A fitted model's guesses for possibly hypothetical materials (not simulated directly):

Within ML-DFT (r2SCAN), Ca<sub>2</sub>LaSbN [P4/mmm, No. 123] is found to have a plasma frequency of 3.5 eV.
Within ML-DFT (r2SCAN), TbFe6Sn6 [Cmcm] is found to have a plasma frequency of 2.3 eV.
AlN(10-10) with a GdB<sub>2</sub> overlayer was studied in ML-DFT (r2SCAN), where its interface energy equals 1.9 J/m².
Within ML-r²SCAN+rVV10, Tl7GaTe4 [R-3m] is found to have a predicted band gap of 0.0 eV.